Properties predicted by machine learning for possibly hypothetical materials (not simulated directly)

ML-r²SCAN run on CdAg4Ga intermetallic (space group C2/m) finished: elastic constant (C33) = 128 GPa
ML-r²SCAN run on MgSnGe (space group P3m1) finished: elastic constant (C33) = 74 GPa
ML-r²SCAN run on Y4Zn3Mn intermetallic (space group R-3m) finished: elastic constant (C33) = 124 GPa
ML-r²SCAN run on ZrPdAuIn intermetallic (space group P3m1) finished: elastic constant (C33) = 211 GPa
ML-r²SCAN+rVV10 run on Ta2ZnHg2Bi2Te2S5 (space group Cmc2_1) finished: elastic constant (C33) = 55 GPa
ML-r²SCAN run on Ni2MgTiO6 (nickel magnesium titanium oxide) (space group P2_1/c) finished: elastic constant (C33) = 310 GPa
ML-r²SCAN run on SmW2B2 (samarium tungsten boride) (space group Fddd) finished: elastic constant (C33) = 346 GPa
ML-r²SCAN run on Hf5PdPt2 (space group I4/mcm) finished: elastic constant (C33) = 199 GPa
ML-r²SCAN run on In2AlPd3As4 (indium aluminum palladium arsenide) (space group P-4m2) finished: elastic constant (C33) = 130 GPa
ML-r²SCAN+rVV10 and r²SCAN run on BaSrMgSbAs (space group Cmc2_1) finished: elastic constant (C33) = 53 GPa
ML-r²SCAN run on Zr2Fe3V (space group R-3m) finished: elastic constant (C33) = 231 GPa
ML-r²SCAN run on Ca4Zn5Ga3Pd5 intermetallic (space group R-3m) finished: elastic constant (C33) = 116 GPa
ML-r²SCAN run on RbBaAsO4 (space group C2/m) finished: elastic constant (C33) = 97 GPa
ML-r²SCAN run on BaGeN2 (space group Cmce) finished: elastic constant (C33) = 174 GPa
ML-r²SCAN run on Hf2Ni3PdGa2 intermetallic (space group P3m1) finished: elastic constant (C33) = 275 GPa
ML-r²SCAN run on Rh2NiPd intermetallic (space group C2/m) finished: elastic constant (C33) = 365 GPa
ML-r²SCAN+rVV10 and r²SCAN run on GaAlSb2 (space group I-42d) finished: elastic constant (C33) = 92 GPa
ML-r²SCAN run on BiRhPbO (bismuth rhodium lead oxide) (space group P4/nmm) finished: elastic constant (C33) = 62 GPa
ML-r²SCAN run on Sc5AlHf4 intermetallic (space group P4/mmm) finished: elastic constant (C33) = 108 GPa
ML-r²SCAN run on Mg2GeSiN4 (space group P-6m2) finished: elastic constant (C33) = 334 GPa
ML-r²SCAN+U run on CoPt3O8 (cobalt platinum oxide) (space group Pmn2_1) finished: elastic constant (C33) = 284 GPa
ML-r²SCAN+rVV10 run on PrPdBi2 (space group P4/nmm) finished: elastic constant (C33) = 92 GPa
ML-r²SCAN run on CaPdGa2 intermetallic (space group Cmcm) finished: elastic constant (C33) = 91 GPa
ML-r²SCAN run on SrMg intermetallic (space group Pnma) finished: elastic constant (C33) = 33 GPa
ML-r²SCAN run on BaGeSbO6 (space group P312) finished: elastic constant (C33) = 104 GPa
ML-r²SCAN run on PdCuZn2 (space group P4/mmm) finished: elastic constant (C33) = 158 GPa
ML-r²SCAN run on ZrTa2NaC2 (zirconium tantalum sodium carbide) (space group P6_3/mmc) finished: elastic constant (C33) = 173 GPa
ML-r²SCAN run on YbTiCu intermetallic (space group P6_3/mmc) finished: elastic constant (C33) = 107 GPa
ML-r²SCAN run on Ba2Rh4BAs3 (space group P-4m2) finished: elastic constant (C33) = 135 GPa
ML-r²SCAN run on Y3Sr2Ag3 intermetallic (space group P-62m) finished: elastic constant (C33) = 54 GPa
ML-r²SCAN run on Ba11Sb6O3 (space group I4/mcm) finished: elastic constant (C33) = 61 GPa
ML-r²SCAN run on Ta4V2Ge3C3 (space group C2/c) finished: elastic constant (C33) = 323 GPa